Estimates from a network trained on simulations for possibly hypothetical materials.

Crystal & Theory & Remark & Formation energy [eV/atom] \\
\hline
a-GeSbTeSe (atomic ratio Ge:Sb:Te:Se = 5:24:7:64) & ML-r2SCAN+rVV10 & a learned potential made the glass & -0.11 \\
a-K13.7Mg11.9Si10.5Al9.6O54.2 & ML-r2SCAN+rVV10 & a learned potential made the glass & -2.87 \\